Source of all values: a machine-learned model estimating the named method's output, not calculations or measurements. Some random noise has been added.

For the segregation energy (best interface site versus semiconductor bulk, negative values favour pile-up) for an interstitial O atom sitting between the ZrZn film and the Ge(110) surface (remark: an idealized interface), the ML-DFT (r2SCAN) value is -3.4 eV.
The ML-DFT (r2SCAN) number for the energy of segregation (dopant at the optimal interface site minus dopant in the semiconductor) of a single Be atom replacing Ge at the TiCu2Al (relaxed from COD 1541231)/Ge(111) interface (remark: an idealized interface) is -1.29 eV.
Turning to the ScPt3/Si(001) interface with one P atom in place of a host Si atom (remark: an idealized interface), the ML-DFT (r2SCAN) interface segregation energy (referenced to the dopant inside the semiconductor, negative if the best interface site attracts it) amounts to -1.0 eV.
The short answer is that the ML-DFT (r2SCAN) dopant segregation energy (best interface site relative to the semiconductor interior, negative if the interface is preferred) for the F_i defect at the buried interface of PtAl2-covered Ge(001) (remark: an idealized interface) is -0.38 eV.
According to ML-DFT (r2SCAN), the best-site segregation energy (interface minus semiconductor interior) for interstitial Pt where amorphous Si0.6Ca0.4O1.16N0.29 meets SiGe(001) (remark: an idealized interface; a learned potential made the glass) equals about -0.95 eV.
In this work, the segregation energy (minimum dopant energy over interface sites minus its energy within the semiconductor) for Mn at an interstitial site at the interface of Si(111) with an overlayer of NbGe2 (remark: an idealized interface) at the ML-DFT (r2SCAN) level is about -2.2 eV.
According to ML-DFT (r2SCAN), the interfacial dopant segregation energy for the Pd_i defect in the interfacial region of W (bcc)/Si(111) (remark: an idealized interface) equals -1.6 eV.
For the interface segregation energy for interstitial Hf in the interfacial region of Mo/Si(110) (remark: an idealized interface), the ML-DFT (r2SCAN) value is -3.3 eV.
Based on ML-DFT (r2SCAN), the segregation energy (minimum dopant energy over interface sites minus its energy within the semiconductor) for a single Ag interstitial at the boundary between Si(111) and a film of Zr5Si3 (Mn5Si3 type) (remark: an idealized interface) is estimated at -1.3 eV.
With ML-DFT (r2SCAN), the segregation energy per atom (most stable interface position minus a position inside the semiconductor) for a single Bi atom replacing Si where amorphous Dy0.9Si0.1O1.55 meets SiGe(001) (remark: an idealized interface; a learned potential made the glass) is 0.13 eV.
When an interface between VRh and Si(001) containing one Mg atom in place of a host Si atom (remark: an idealized interface) is treated with ML-DFT (r2SCAN), the bulk-to-interface segregation energy is -3.0 eV.
Using ML-DFT (r2SCAN), we find that the segregation energy (best interface site versus semiconductor bulk, negative values favour pile-up) for a single vanadium interstitial sitting between the Er3Si5 film and the Ge(110) surface (remark: an idealized interface) is about -3.25 eV.
For the Hf interstitial sitting between the GdSi2 (ThSi2 type) film and the Si(001) surface (remark: an idealized interface), the bulk-to-interface segregation energy at the ML-DFT (r2SCAN) level of theory is -2.91 eV.
Property: dopant segregation energy; system: Mo at an interstitial site at the boundary between Si(111) and a film of LaCu2 (remark: an idealized interface); ML-DFT (r2SCAN) value: about -1.9 eV.
With the ML-DFT (r2SCAN) functional, the segregation energy per atom (most stable interface position minus a position inside the semiconductor) for amorphous SiO2 on Ge(001) with interstitial Mn at the interface (remark: an idealized interface; a learned potential made the glass) works out to -0.85 eV.
Entry for the CaGe/Si(110) interface with Nb at an interstitial site (remark: an idealized interface): ML-DFT (r2SCAN) energy of segregation (dopant at the optimal interface site minus dopant in the semiconductor) = about -1.09 eV.
